(1 0 2)-oriented Bi$_{3}$O$_{10}$N$_{2}$ surface [No. 3], from the bulk band edges
functional: ML-r2SCAN
E$_{vac}$ − E$_{VBM}$: 6.84 eV

film of CdHf on amorphous zirconia
functional: ML-r2SCAN
remark: a learned potential made the glass; this method failed a lab check
effective work function (EWF): 3.68 eV

(0 0 1)-oriented Sc$_{6}$Si$_{5}$ surface [No. 12]
functional: ML-r2SCAN
E$_{vac}$ − E$_{F}$: 3.22 eV

Y$_{3}$Rb$_{2}$KP$_{6}$O$_{21}$ [No. 2]
functional: ML-r2SCAN
K$_{0}$: 48.3 GPa

film of trimolybdenum phosphide on silicon(001)
functional: ML-r2SCAN
interfacial energy: 1.18 J m-2

(11-20)-oriented bismuth sulfate surface [No. 167]
functional: ML-r2SCAN
E$_{vac}$ − E$_{VBM}$: 8.08 eV

MnSn2I6 [C2/m]
functional: ML-r2SCAN
G-modulus: 5.8 GPa

monolayer bismuth oxychloride/copper(110)
functional: ML-r2SCAN+rVV10
work per unit area to rigidly separate the interface: 0.53 J m-2

amorphous Ca$_{2}$Dy$_{2}$O$_{5}$ on a gallium nitride substrate
functional: ML-r2SCAN with hybrid band edges
remark: a learned potential made the glass; this method failed a lab check; 4f levels left out
conduction band offset E$_{c}$(Ca$_{2}$Dy$_{2}$O$_{5}$) − E$_{c}$(GaN): 1.21 eV

BiAsTe$_{3}$ [No. 148], neutral vacancy on the Te sublattice, under tellurium-rich conditions
functional: ML-r2SCAN+rVV10
energy of formation: 1.36 eV

Al(100) [Fm-3m] grown on Ag2BaSnSe4(010) [I222]
functional: ML-r2SCAN+rVV10
remark: this method failed a lab check
interfacial work of separation: 0.85 J m-2

(2 0 -1)-oriented Rh$_{2}$NiTi surface [No. 8]
functional: ML-r2SCAN
surface energy σ: 2.38 J m-2